# Surrogate-model predictions for known or invented materials

When a-GeAsS (atomic ratio Ge:As:S = 45:9:46) is calculated with an ML model of a learned potential, the density is 3.6 g/cm³. We ran an ML model of a learned potential on a-Al17.4La14.3Si6.9O61.4 and found that its density is 4.3 g/cm³. We ran an ML model of a learned potential on a-Si–Al–Ti–O–N (30.3 at.% Si, 4.7 at.% Al, 1.1 at.% Ti, 52.5 at.% O and 11.5 at.% N) and found that its density is 2.4 g/cm³. When a-Al28.3Mg7.3Ti3.2Si1.6O59.5 is calculated with an ML model of a learned potential, the density is 2.9 g/cm³. We ran an ML model of a learned potential on a-SbSeS (atomic ratio Sb:Se:S = 20:22:58) and found that its density is 3.6 g/cm³. We ran an ML model of a learned potential on a-Si–Mg–La–O–N (27.2 at.% Si, 5.8 at.% Mg, 5.8 at.% La, 45.2 at.% O and 15.9 at.% N) and found that its density is 3.3 g/cm³. We ran an ML model of a learned potential on a-Si–Mg–Ta–La–O–N (14 at.% Si, 12.8 at.% Mg, 7.8 at.% Ta, 6.6 at.% La, 35.2 at.% O and 23.5 at.% N) and found that its density is 5.0 g/cm³. When a-GeSiAsS (atomic ratio Ge:Si:As:S = 12:5:27:56) is calculated with an ML model of a learned potential, the density is 2.8 g/cm³.